Estimates, from a fitted model

ML-estimated lattice contribution to the thermal conductivity [W/(m K)]
Ba2 Cu4 Ho1 S5 is 1.2
K2InP2 is 1.3
Ru0.6Fe0.4Ge [P213] is 4.0
Ca0.98Fe1.2Mn2.8Bi12.08 is 0.72
As2 Be1 Ge1 is 37
Ag2 Hg1 Sn1 Te4 is 0.51
Yb0.94Fe4Sb11.7079As0.3621 is 1.2
VAsTe is 4.5
CoSi0.9Ge0.1 is 6.8
Ba3 Ga1 Sb3 [P21/c] is 0.79
Al3 K3 P4 [Pnna] is 2.6
I1 Sb2 Te1 is 0.76
Pd1 Pr3 Sn5 is 1.4
LaTm3O6 is 3.6